Estimated by a model fitted to DFT

ML-predicted r2SCAN+rVV10 run on BaZrO3(100)/CdSiAs2(101) finished: work of separation = 0.49 J/m²
ML-predicted r2SCAN+rVV10 run on TaTe2(20-1)/ScS(100) finished: work of separation = 0.69 J/m²
ML-predicted r2SCAN+rVV10 run on RuAl(100)/NiMnSb(100) finished: work of separation = 5.31 J/m²
ML-predicted r2SCAN+rVV10 run on ZnAl2S4(110)/cubic ZrO2(110) finished: work of separation = 0.87 J/m²
ML-predicted r2SCAN+rVV10 run on Mo2N(001)/SrMnO3(100) (remark: this method failed a lab check: work of separation) finished: work of separation = 3.33 J/m²
ML-predicted r2SCAN+rVV10 run on Ce(111) on NaCl(110) (rock salt structure) (remark: this method failed a lab check: a work of adhesion's change between two substrates) finished: work of separation = 0.76 J/m²
ML-predicted r2SCAN+rVV10 run on MgO(100)/PtS(112) finished: work of separation = 0.71 J/m²
ML-predicted r2SCAN+rVV10 run on YbSi2(11-20)/HfTe5(010) finished: work of separation = 0.52 J/m²
ML-predicted r2SCAN+rVV10 run on TaB2(10-11)/NiB(110) finished: work of separation = 3.15 J/m²
ML-predicted r2SCAN+rVV10 run on Fe(110)/C(001) (diamond type) (remark: this method failed its lab check) finished: work of separation = 3.7 J/m²
ML-predicted r2SCAN+rVV10 run on Nb4AlC3(0001)/MgAl2O4(111) (remark: this method failed a lab check: work of separation) finished: work of separation = 2.45 J/m²
ML-predicted r2SCAN+rVV10 run on YZn(110)/Zn2SnO4(100) [spinel (110)] (remark: this method failed a lab check: work of separation) finished: work of separation = 3.11 J/m²
ML-predicted r2SCAN+rVV10 run on Ta6S(100)/c-BN(110) (remark: this method failed a lab check: work of separation) finished: work of separation = 2.19 J/m²
ML-predicted r2SCAN+rVV10 run on PdCoO2(0001)/LaRh(111) finished: work of separation = 4.15 J/m²
ML-predicted r2SCAN+rVV10 run on Ac(110)/Be(0001) finished: work of separation = 2.05 J/m²
ML-predicted r2SCAN+rVV10 run on AuSn4(001)/Rh(111) finished: work of separation = 2.73 J/m²
ML-predicted r2SCAN+rVV10 run on Ru4Si3(010)/ZnSnF6(01-12) (remark: this method failed a lab check: work of separation) finished: work of separation = 0.62 J/m²
ML-predicted r2SCAN+rVV10 run on CoO(100)/LaSF(001) finished: work of separation = 0.69 J/m²
ML-predicted r2SCAN+rVV10 run on Ag(100)/MnF2(101) (remark: this method failed a lab check: work of separation) finished: work of separation = 0.64 J/m²
ML-predicted r2SCAN+rVV10 run on Ir(110)/cubic La(100) finished: work of separation = 4.54 J/m²
ML-predicted r2SCAN+rVV10 run on TbMg(110)/CsICl2(01-12) (remark: this method failed a lab check: work of separation) finished: work of separation = 2.26 J/m²
ML-predicted r2SCAN+rVV10 run on R-3m CuGaO2(01-12) on Fm-3m GeTe(100) finished: work of separation = 0.56 J/m²
ML-predicted r2SCAN+rVV10 run on I-42d CuPN2(101) on Fm-3m RbF(100) finished: work of separation = 0.77 J/m²
ML-predicted r2SCAN+rVV10 run on P4/nmm SnO(001) on Fm-3m CaO(100) finished: work of separation = 0.31 J/m²